amorphous Y50Si33P9Cr8 oxide was studied in ML-r2SCAN+rVV10 (remark: a learned potential made the glass), where its energy of formation equals -3.38 eV per atom.
non-crystalline Si-Ga-O-N (cation ratio Si:Ga = 63:37, N/(N+O) = 0.2) was studied in ML-r2SCAN+rVV10 (remark: a learned potential made the glass), where its energy of formation equals -2.22 eV per atom.
Within ML-r2SCAN+rVV10, amorphous Hf68Mg32 oxynitride with 15% N (remark: a learned potential made the glass) is found to have an energy of formation of -3.21 eV per atom.
non-crystalline P-Al-O-N (cation ratio P:Al = 58:42, N/(N+O) = 0.35) was studied in ML-r2SCAN+rVV10 (remark: a learned potential made the glass), where its energy of formation equals -2.09 eV per atom.
Within ML-r2SCAN+rVV10, non-crystalline Hf0.47Al0.42W0.11Ox (remark: a learned potential made the glass) is found to have an energy of formation of -3.31 eV per atom.
amorphous Sr53Nb36Hf11 oxide was studied in ML-r2SCAN+rVV10 (remark: a learned potential made the glass), where its energy of formation equals -3.23 eV per atom.
amorphous Ge62Si13Sb11Ta14 was studied in ML-r2SCAN+rVV10 (remark: a learned potential made the glass), where its energy of formation equals 0.17 eV per atom.
Within ML-r2SCAN+rVV10, non-crystalline La0.69Hf0.15Ti0.08Zr0.08Ox (remark: a learned potential made the glass) is found to have an energy of formation of -3.72 eV per atom.
a-Al–Ti–Ir (72 at.% Al, 15 at.% Ti and 13 at.% Ir) was studied in ML-r²SCAN (remark: a learned potential made the glass), where its energy of formation equals -0.32 eV per atom.
Within ML-r2SCAN+rVV10, non-crystalline Ge–Te–Se (15 at.% Ge, 79 at.% Te and 6 at.% Se) (remark: a learned potential made the glass) is found to have an energy of formation of 0.07 eV per atom.
amorphous Al55Si24Ba21 oxide was studied in ML-r2SCAN+rVV10 (remark: a learned potential made the glass), where its energy of formation equals -3.21 eV per atom.
Within ML-r2SCAN+rVV10, amorphous Ge38Si25Se37 (remark: a learned potential made the glass) is found to have an energy of formation of -0.07 eV per atom.
Within ML-r2SCAN+rVV10, amorphous As22Ge27Sb14Te37 (remark: a learned potential made the glass) is found to have an energy of formation of 0.08 eV per atom.
Within ML-r2SCAN+rVV10, non-crystalline Hf0.44Nb0.25Ti0.18La0.13Ox (remark: a learned potential made the glass) is found to have an energy of formation of -3.45 eV per atom.
Within ML-r2SCAN+rVV10, amorphous Ge48In52 (remark: a learned potential made the glass) is found to have an energy of formation of 0.11 eV per atom.
amorphous C47Si49H4 at 2.728 g/cm³ was studied in ML-r2SCAN+rVV10 (remark: a learned potential made the glass), where its energy of formation equals 0.17 eV per atom.
Within ML-r2SCAN+rVV10, non-crystalline As–Sb–Se (15 at.% As, 17 at.% Sb and 68 at.% Se) (remark: a learned potential made the glass) is found to have an energy of formation of -0.06 eV per atom.
non-crystalline Zr-Ti-O-N (cation ratio Zr:Ti = 66:34, N/(N+O) = 0.54) was studied in ML-r2SCAN+rVV10 (remark: a learned potential made the glass), where its energy of formation equals -2.48 eV per atom.
Within ML-r2SCAN+rVV10, amorphous Si58P27C15 oxynitride with 19% N (remark: a learned potential made the glass) is found to have an energy of formation of -2.31 eV per atom.
amorphous Al50W33Cr10Ta7 oxide was studied in ML-r2SCAN+rVV10 (remark: a learned potential made the glass), where its energy of formation equals -2.69 eV per atom.
Within ML-r²SCAN, amorphous W87Al13 (remark: a learned potential made the glass) is found to have an energy of formation of 0.35 eV per atom.
Within ML-r2SCAN+rVV10, non-crystalline W–H (86 at.% W and 14 at.% H, density 2.144 g/cm³) (remark: a learned potential made the glass) is found to have an energy of formation of 0.50 eV per atom.
amorphous Zr52Y48 was studied in ML-r²SCAN (remark: a learned potential made the glass), where its energy of formation equals 0.16 eV per atom.
non-crystalline B0.44Al0.29Si0.27Ox was studied in ML-r2SCAN+rVV10 (remark: a learned potential made the glass), where its energy of formation equals -2.82 eV per atom.
Within ML-r2SCAN+rVV10, amorphous Hf59Si20La11Co10 oxide (remark: a learned potential made the glass) is found to have an energy of formation of -3.46 eV per atom.
Within ML-r2SCAN+rVV10, non-crystalline In0.52Sn0.24Ga0.16Zn0.08Ox (remark: a learned potential made the glass) is found to have an energy of formation of -1.80 eV per atom.
amorphous W69Sr26Ta5 oxide was studied in ML-r2SCAN+rVV10 (remark: a learned potential made the glass), where its energy of formation equals -2.57 eV per atom.
non-crystalline ZrTaOx (Zr:Ta = 83:17) was studied in ML-r2SCAN+rVV10 (remark: a learned potential made the glass), where its energy of formation equals -3.55 eV per atom.
Within ML-r2SCAN+rVV10, non-crystalline Nb0.66In0.34Ox (remark: a learned potential made the glass) is found to have an energy of formation of -2.59 eV per atom.
Within ML-r²SCAN, a-Mo–Ta–Zr (51 at.% Mo, 42 at.% Ta and 7 at.% Zr) (remark: a learned potential made the glass) is found to have an energy of formation of 0.20 eV per atom.
amorphous Ta64Si36 at 2.195 g/cm³ was studied in ML-r2SCAN+rVV10 (remark: a learned potential made the glass), where its energy of formation equals -0.19 eV per atom.
Within ML-r2SCAN+rVV10, non-crystalline Hf-Ta-B-O-N (cation ratio Hf:Ta:B = 65:25:10, N/(N+O) = 0.5) (remark: a learned potential made the glass) is found to have an energy of formation of -2.45 eV per atom.